A fitted model's guesses for known or invented materials (not first-principles results).

crystal, method, remark, hole barrier from the first layer into the second [eV]
"ZnxCd1−xTe (x = 0.625)/Hg0.25Zn0.5Cd0.25Te interface, strained to Zn0.375Cd0.25Mg0.375Se (001)", ML-HSE06 with spin–orbit coupling, this method failed a lab check, -0.17
"Ge1−xSnx (x = 0.0625)/Si1−xSnx (x = 0.09375) interface, strained to Ge (110)", ML-HSE06 with spin–orbit coupling, this method failed a lab check, 0.58
"InxAl1−xN (x = 0.3125)/AlN interface, strained to GaN (0001)", ML-HSE06 with spin–orbit coupling, this method failed a lab check, 0.51
AlSb/In0.75Al0.1875Ga0.0625As on GaSb(001), ML-HSE06 with spin–orbit coupling, this method failed a lab check, 0.21